{"compound": "Rb8Ba2Mg2SiP4O20", "space_group": "P2_1", "method": "ML-DFT (r2SCAN)", "remark": "without LO-TO splitting", "top zone-centre optical mode [cm⁻¹]": 1118}